# Output of a DFT surrogate for known or invented materials (not calculations)

[ML-r²SCAN+rVV10] 1L-PtS2 supported on 1T-TaS2: work of separation without relaxation = 0.3 J/m²
[ML-r2SCAN] calcium selenogallate in Cccm, #66, neutral gallium vacancy, gallium-rich environment: formation energy = 4.2 eV
[ML-r2SCAN] amorphous (SiO2)0.431(Y2O3)0.198(TeO2)0.371 (remark: a learned potential made the glass): static k value = 12
[ML-r2SCAN] Th2N2Te(112) surface in I4/mmm, #139, from the bulk band edges: ionization potential (IP) = 4.1 eV
[ML-r2SCAN] TiB2/Ge(100) interface: energy per unit interface area = 2.4 J/m²
[ML-r2SCAN] yttrium cobalt nitride (YCo3N4) in P63mc, #186, (10-13) facet: surface energy per unit area = 1.3 J/m²
[ML-HSE06] LaYGeCl2 in P3m1: predicted electronic band gap = 0.7 eV
[ML-r²SCAN+rVV10] CsEuSe2 in R-3m, (01-12) surface: workfunction = 4.2 eV
[ML-r2SCAN] lithium yttrium copper selenide (LiY2CuSe4) in Pmc21, #26: ε∞ (r2SCAN) = 6.7
[ML-r2SCAN] Y3ScSi2C in Immm, #71: bulk modulus B0 = 87 GPa
[ML-HSE06 with spin–orbit coupling] GaAs0.6875P0.3125/Si0.375Ge0.625 on GaAs(001) (remark: this method failed a lab check): conduction-band edge of Si0.375Ge0.625 above that of GaAs0.6875P0.3125 = -0.3 eV
[ML-r2SCAN] Ba6Rh2Au intermetallic in C2/m, #12: ΔHf = -0.3 eV atom⁻¹
[ML-r²SCAN+D3] amorphous Ga6As17Se13S64 (at.%) (remark: a learned potential made the glass): per-atom formation energy = -0.1 eV atom⁻¹
[ML-r2SCAN] amorphous Ge51Sr37Al12 oxide (remark: a learned potential made the glass): predicted band gap (tail states included) = 3.7 eV
[ML-r2SCAN] W2NiB2 in Immm: ρ(300 K) = 22 μΩ cm
[ML-r2SCAN] strontium aluminum silicide (SrAl2Si2) in I4/mmm, #139, (001) facet: workfunction = 2.0 eV
[ML-r2SCAN] MgV5P6 in F-43m: ρ(300 K) = 105 μΩ cm
[ML-r²SCAN+rVV10 with HSE06 band edges] KBr(110) [Fm-3m] on InSb(110) [F-43m]: valence-band edge of KBr above that of InSb = -3.3 eV
[ML-r2SCAN] copper potassium selenide (CuK5Se8) in C2, #5, at a temperature of 300 K: phonon thermal conductivity of the isotopically pure crystal = 0.5 W/mK
[ML-HSE06] C9H10ClAsO3 in Cc: predicted electronic band gap = 4.7 eV
[ML-r²SCAN+rVV10] Y5Ga3Fe2Te15 in C2 (remark: without LO-TO splitting): maximum zone-center phonon frequency (no LO-TO splitting) = 235 1/cm
[ML-r²SCAN+rVV10 with HSE06 band edges] R-3m KPrS2(10-14) on P-4m2 AlInAs2(100) [zincblende (110)] (remark: 4f levels left out): valence-band edge of KPrS2 above that of AlInAs2 = -1.6 eV
[ML-r²SCAN+rVV10] amorphous (Ta2O5)0.449(TeO2)0.319(BaO)0.232 (remark: a learned potential made the glass): density (d) = 6.8 g/cm3
[ML-RPBE] Cu3Ge2S(103) surface in Pnma, #62: H adsorption energy (RPBE) = 0.0 eV